Estimated by a model fitted to DFT

formula & theory & remark & result \\
\hline
Pm-3m SrTl(110) on I41/amd Sn(101) & ML-r²SCAN+rVV10 & - & work per unit area to separate the interface into two free surfaces 1.33 J/m^2 \\
RhF₃ (011̄2) covered by Hf (101̄0) & ML-r²SCAN+rVV10 & this method failed a lab check: work of separation & work per unit area to separate the interface into two free surfaces 4.61 J/m^2 \\
P6322 Ni3N(0001) on R-3m Bi2Te3(0001) & ML-r²SCAN+rVV10 & this method failed a lab check: work of separation & work per unit area to separate the interface into two free surfaces 1.69 J/m^2 \\
KGa₃ (112) covered by NdMg₂ (100) & ML-r²SCAN+rVV10 & this method failed a lab check: work of separation & work per unit area to separate the interface into two free surfaces 1.87 J/m^2 \\
I4/mmm Mn2Au(001) on Pm-3m YbPd(111) & ML-r²SCAN+rVV10 & - & work per unit area to separate the interface into two free surfaces 2.7 J/m^2 \\
P3121 GeO2(01-11) on P63/mmc MgMoN2(0001) & ML-r²SCAN+rVV10 & - & work per unit area to separate the interface into two free surfaces 3.01 J/m^2 \\
YH₂ (110) covered by LaMg₃ (110) & ML-r²SCAN+rVV10 & - & work per unit area to separate the interface into two free surfaces 1.67 J/m^2 \\
Pnma Pt2Ge3(100) on I4/mmm TiAl3(112) & ML-r²SCAN+rVV10 & - & work per unit area to separate the interface into two free surfaces 2.91 J/m^2 \\
SiO₂ (001) (I4̄2d) covered by PdTe₂ (0001) & ML-r²SCAN+rVV10 & this method failed a lab check: work of separation & work per unit area to separate the interface into two free surfaces 0.65 J/m^2 \\
CdGeAs₂ (101) covered by InAs (100) & ML-r²SCAN+rVV10 & - & work per unit area to separate the interface into two free surfaces 1.16 J/m^2 \\
β-YF3-type YF₃ (010)–Cu₃Au (111) interface & ML-r²SCAN+rVV10 & this method failed a lab check: a work of adhesion's change between two substrates & reversible work per unit area to separate the interface into two free surfaces 0.38 J/m^2 \\
As₂S₃ (010) covered by HgI₂ (001) & ML-r²SCAN+rVV10 & - & work per unit area to separate the interface into two free surfaces 0.21 J/m^2 \\